Rough figures, taken from calculations and perturbed at random

compound	symmetry	case	method	remark	result
cubic GaAs	-	complex of the Ga vacancy and In on the Ga sublattice at nearest-neighbour separation	approximate HSE06	In_Ga–v_Ga can rearrange into a lower defect; v_Ga can rearrange into a lower defect	binding energy (positive if they attract) (In_Ga(0) + v_Ga(-1) → In_Ga–v_Ga(-1)) -0.07 eV
monoclinic HfO2	P21/c	Lu on Hf's site next to S on O's site	approximate HSE06	a level of Lu_Hf–S_O may be missing	binding energy for Lu_Hf(-1) + S_O(0) → Lu_Hf–S_O(-1) 0.63 eV
HfSiO4	I41/amd	Ti on Hf's site next to a vacancy of O	approximate HSE06	-	binding energy of the +2 complex 0.64 eV
β-Ga2O3	-	S_O-V_O complex	approximate HSE06	-	transition level above valence band (+2/0) 2.61 eV